Read every value below as a machine-learned estimate of what the stated method would give, not as a calculation or measurement. Some random noise has been added.

If estimated HSE06 is used for a substitutional Se atom as a nearest neighbour of one Cr atom in place of a host Ge atom in Ge, the resulting pair stabilization energy (energy saved by combining two neutral defects into a neutral complex) is 1.79 eV.
The entry for a single Na interstitial added to a dopant-vacancy complex of composition C2V in germanium records the estimated HSE06 capture energy (drop in energy on adding one neutral interstitial to the neutral cluster) as about 3.5 eV.
Estimated HSE06 binding energy (energy released when two neutral defects form a neutral pair) for a pair of adjacent defects in SiGe, ordered as zinc blende (the real alloy is random) comprising In on the Ge sublattice and one Ru atom in an interstitial position: 1.2 eV.
We consider the product of one Zn atom in an interstitial position falling into an empty Si lattice site in SiGe, ordered as zinc blende (the real alloy is random) (remark: all defects neutral), for which the estimated HSE06 pairwise binding energy is 3.8 eV.
Within estimated HSE06, the interstitial detachment energy (cost of moving the added interstitial far from the cluster, all species neutral) for an extra Na atom between lattice sites attached to the vacancy-centred AlV cluster in germanium comes to 1.3 eV.
The table lists the estimated HSE06 neutral binding energy (referenced to the two isolated neutral defects, positive if pairing is favoured) for a single Na atom replacing Si in the first coordination shell of Al on the Ge sublattice in SiGe (F-43m) as 1.09 eV.
Estimated HSE06 puts the pair binding energy (neutral charge states, negative if unbound) for Li at a site normally held by Ge directly beside an interstitial Pt atom in SiGe, ordered as zinc blende (the real alloy is random) at 4.4 eV.
For reference, the estimated HSE06 neutral-pair binding energy (positive when the pair is more stable than its separate neutral parts) for Ge (Fd-3m) with F occupying one Ge site sitting right next to the Hf_Ge substitutional defect is about 3.09 eV.
We consider substitutional F on the Ge site next to the C-on-Ge substitution in SiGe (F-43m), for which the estimated HSE06 pair binding strength (energy by which the neutral pair lies below its separate neutral constituents) is 0.9 eV.
What does estimated HSE06 give for the pairing energy (isolated neutral defects minus neutral pair, positive if bound) of a defect pair in SiGe, ordered as zinc blende (the real alloy is random) with substitutional Y on the Si site next to the Co-on-Ge substitution? 1.7 eV.
